{"compound": "LaZr2Pt", "space_group": "P4mm", "method": "ML-r2SCAN meta-GGA", "average imaginary part of the interband relative permittivity (800–2500 nm)": 46.9}
{"compound": "Nb5Mg3S", "space_group": "P6_3/mcm", "method": "ML-r2SCAN meta-GGA", "average imaginary part of the interband relative permittivity (800–2500 nm)": 44.1}
{"compound": "CaPd5C3", "space_group": "Pmmm", "method": "ML-r2SCAN meta-GGA", "average imaginary part of the interband relative permittivity (800–2500 nm)": 26.5}
{"compound": "RuIrGaGe", "space_group": "F-43m", "method": "ML-r2SCAN meta-GGA", "average imaginary part of the interband relative permittivity (800–2500 nm)": 27.0}